Estimated by a model fitted to DFT

Crystal & Functional & Remark & Work of interfacial separation [J m⁻²] \\
\hline
orthorhombic Bi₂GeO₅(100)/orthorhombic CaZrO₃(100) stack & estimated r2SCAN+rVV10 & - & 2.03 \\
Im-3m Na(110) on Pm-3m LiTl(110) & estimated r2SCAN+rVV10 & - & 0.78 \\
P-421c Pd4Se(110) on Fm-3m Ir(100) & estimated r2SCAN+rVV10 & - & 4.34 \\
monoclinic Pt₆Si₅(001)/tetragonal BaNb₄O₆(100) stack & estimated r2SCAN+rVV10 & - & 2.84 \\
cubic HfRu(100)/monoclinic CoGe(110) stack & estimated r2SCAN+rVV10 & - & 4.31 \\
orthorhombic GdAlO₃(100)/trigonal SiO₂(101̄0) stack & estimated r2SCAN+rVV10 & - & 3.17 \\
trigonal AgScSe₂(0001)/cubic GaAs(111)B stack & estimated r2SCAN+rVV10 & - & 1.29 \\
hexagonal Tb(0001)/hexagonal MgB₂(101̄1) stack & estimated r2SCAN+rVV10 & - & 3 \\
monoclinic Cu₆Sn₅(001)/cubic TiRu(110) stack & estimated r2SCAN+rVV10 & - & 2.98 \\
Pm-3m Ti3InN(111) on Fm-3m NaBr(110) & estimated r2SCAN+rVV10 & this method failed a lab check: work of separation & 0.66 \\
P21/c LaTaO4(100) on Pnma CaZrO3(100) & estimated r2SCAN+rVV10 & - & 1.5 \\
hexagonal MnAs(101̄0)/C49 ZrSi₂(021) stack & estimated r2SCAN+rVV10 & - & 1.86 \\